| compound | theory | remark | modulus of elasticity [GPa] |
|---|---|---|---|
| titanium-nickel-tantalum metallic glass (42 at.% Ti, 34 at.% Ni and 24 at.% Ta) | ML-r²SCAN | a learned potential made the glass; the modulus is about 15% above a fully relaxed glass's | 111 |
| niobium-molybdenum-zirconium-silicon metallic glass (68 at.% Nb, 15 at.% Mo, 8 at.% Zr and 9 at.% Si) | ML-r²SCAN | a learned potential made the glass; the modulus is about 15% above a fully relaxed glass's | 124 |
| a-Hf21.4Ge7.5Zr6.8O50.2N14.1 | ML-r²SCAN+rVV10 | a learned potential made the glass | 139 |
| a-Al41.2Zr3.6O27.6N27.6 | ML-r²SCAN+rVV10 | a learned potential made the glass | 192 |
| amorphous B70Si30 oxynitride with 16% N | ML-r²SCAN+rVV10 | a learned potential made the glass | 47.9 |
| amorphous germanium-antimony-selenium (28 at.% Ge, 13 at.% Sb and 59 at.% Se) | ML-r²SCAN+rVV10 | a learned potential made the glass | 20.6 |
| amorphous W90Hf10 oxide | ML-r²SCAN+rVV10 | a learned potential made the glass | 41.0 |
| a-In-Sn-Hf-O (cation ratio In:Sn:Hf = 55:39:6) | ML-r²SCAN+rVV10 | a learned potential made the glass | 118 |
| a-Si-Zr-K-P-O (cation ratio Si:Zr:K:P = 66:27:4:3) | ML-r²SCAN+rVV10 | a learned potential made the glass | 66 |
| a-Na-Ge-Si-Hf-O (cation ratio Na:Ge:Si:Hf = 33:30:20:17) | ML-r²SCAN+rVV10 | a learned potential made the glass | 65 |
| a-Hf31.1Al5.6K3.2O36.1N24.1 | ML-r²SCAN+rVV10 | a learned potential made the glass | 146 |
| amorphous barium-carbon-nitrogen-hydrogen (35 at.% Ba, 11 at.% C, 21 at.% N and 33 at.% H, mass density 2.335 g cm⁻³) | ML-r²SCAN+rVV10 | a learned potential made the glass | 51.2 |
| amorphous P/W-doped HfO2 (11 cation % P and 6 cation % W) | ML-r²SCAN+rVV10 | a learned potential made the glass | 117 |
| chromium-lanthanum-tungsten metallic glass (56 at.% Cr, 39 at.% La and 5 at.% W) | ML-r²SCAN | a learned potential made the glass; the modulus is about 15% above a fully relaxed glass's | 40.4 |
| amorphous arsenic-tellurium-selenium-sulfur (44 at.% As, 24 at.% Te, 24 at.% Se and 8 at.% S) | ML-r²SCAN+rVV10 | a learned potential made the glass | 17.3 |
| a-Zn-Si-Ga-Al-O (cation ratio Zn:Si:Ga:Al = 58:28:8:6) | ML-r²SCAN+rVV10 | a learned potential made the glass | 86 |